- Cd₃Zn₁₂BeTe₁₆(100) surface [P-43m, #215], from the bulk band edges: ML-HSE06 ionization potential (IP) 5.43 eV
- WRa₃N₄(010) surface [Pmn2₁, #31], from the bulk band edges: ML-r²SCAN ionization potential (IP) 2.10 eV
- Pa₂MgLa₃TeS₈O(112) surface [I4/mmm, #139], from the bulk band edges: ML-r²SCAN ionization potential (IP) 4.18 eV
- Mo₂Bi₂O₉(100) surface [Pbcn, #60], from the bulk band edges: ML-r²SCAN ionization potential (IP) 7.73 eV
- C2N2S [P-3m1], (01-11) surface, from the bulk band edges: ML-r²SCAN ionization potential (IP) 6.83 eV
- Cu₃GdO₃(001) surface [Pnna, #52], from the bulk band edges: ML-HSE06 ionization potential (IP) 5.56 eV
- C₁₂H₈Br₂AlP₄(010) surface [Pnnm, #58], from the bulk band edges: ML-r2SCAN+rVV10 ionization potential (IP) 5.38 eV
- GeS₂(210) surface [Fd-3m, #227], from the bulk band edges: ML-HSE06 ionization potential (IP) 6.73 eV
- BaSe(110) surface [Fm-3m, #225], from the bulk band edges: ML-r2SCAN+rVV10 ionization potential (IP) 4.62 eV
- BaMg5Se6 [C2/m], (10-1) surface, from the bulk band edges: ML-r²SCAN ionization potential (IP) 4.83 eV
- Nb₃KS₈(010) surface [Cmcm, #63], from the bulk band edges: ML-HSE06 ionization potential (IP) 4.65 eV
- Ga₄CdAs₄Se(11-20) surface [R3m, #160], from the bulk band edges: ML-HSE06 ionization potential (IP) 5.34 eV
- ScLiRbF₅(100) surface [C2/c, #15], from the bulk band edges: ML-HSE06 ionization potential (IP) 9.31 eV
- Ca4In6O13 [Iba2], (130) surface, from the bulk band edges: ML-HSE06 ionization potential (IP) 5.66 eV
- MoScN₃(001) surface [C2/c, #15], from the bulk band edges: ML-HSE06 ionization potential (IP) 6.87 eV
- In₃AgAs₂Se₂(114) surface [P-4m2, #115], from the bulk band edges: ML-r2SCAN+rVV10 ionization potential (IP) 5.18 eV
- Rb2S [Fm-3m], (331) surface, from the bulk band edges: ML-r2SCAN+rVV10 ionization potential (IP) 3.41 eV
- SrB₂Se₄(011) surface [Cccm, #66], from the bulk band edges: ML-HSE06 ionization potential (IP) 6.14 eV
- SiSe₂(001) surface [P2₁/c, #14], from the bulk band edges: ML-r2SCAN+rVV10 ionization potential (IP) 6.17 eV
- Cu₄SiO₆(116) surface [I-42d, #122], from the bulk band edges: ML-r2SCAN+rVV10 ionization potential (IP) 6.20 eV
- K2Sr8Te9 [P4/nmm], (001) surface, from the bulk band edges: ML-HSE06 ionization potential (IP) 3.57 eV
- MnIn2O5 [Pnma], (010) surface, from the bulk band edges: ML-r2SCAN+U ionization potential (IP) 6.64 eV
- NbBiO₄(001) surface [P-1, #2], from the bulk band edges: ML-r²SCAN ionization potential (IP) 6.99 eV
- PbSr₄Se₅(101) surface [I4/m, #87], from the bulk band edges: ML-r2SCAN+rVV10 ionization potential (IP) 4.77 eV
- GaNaSiO₄(100) surface [Pna2₁, #33], from the bulk band edges: ML-HSE06 ionization potential (IP) 8.25 eV
- MgF₂(10-11) surface [P-3m1, #164], from the bulk band edges: ML-r2SCAN+rVV10 ionization potential (IP) 10.31 eV
- Ca2YNbO6 [P21/c], (100) surface, from the bulk band edges: ML-HSE06 ionization potential (IP) 7.11 eV
- Nb₂Ba₂O₇(110) surface [C2/m, #12], from the bulk band edges: ML-r²SCAN ionization potential (IP) 6.31 eV
- Ta₂Cd₄O₉(11-2) surface [P2₁/c, #14], from the bulk band edges: ML-r²SCAN ionization potential (IP) 6.96 eV
- TlAsF₆(10-11) surface [R-3m, #166], from the bulk band edges: ML-r²SCAN ionization potential (IP) 8.39 eV
- CdRbP(10-12) surface [P6₃/mmc, #194], from the bulk band edges: ML-r2SCAN+rVV10 ionization potential (IP) 3.35 eV
- barite-type RaSO₄(210) surface, from the bulk band edges: ML-r²SCAN ionization potential (IP) 7.62 eV